Estimated by a model fitted to DFT

Task: estimate the ML-predicted HSE06 result for a defect pair of substitutional cadmium on the yttrium site and an yttrium-site vacancy in C-type Y2O3.
Answer: pairing energy for (Cd_Y-V_Y)⁻² from Cd_Y⁻¹ + V_Y⁻¹ (isolated defects minus complex) 0.52 eV

Task: estimate the ML-estimated HSE06 result for a defect pair of substitutional lithium on the aluminum site and substitutional zinc on the aluminum site in sapphire (Al2O3).
Answer: pairing energy for Fermi level at the conduction band minimum (isolated defects minus complex) -0.94 eV